| crystal | space group | method | E_form [eV atom⁻¹] |
|---|---|---|---|
| BiHfTe3Cl | Pnma | ML-r²SCAN+rVV10 | -0.87 |
| MgPaVPt6 | P4/mmm | ML-r²SCAN | -0.88 |
| CaAcMo2O8 | P4/ncc | ML-HSE06 | -2.58 |
| VIn18CoRu15Rh4 | Immm | ML-r²SCAN | -0.12 |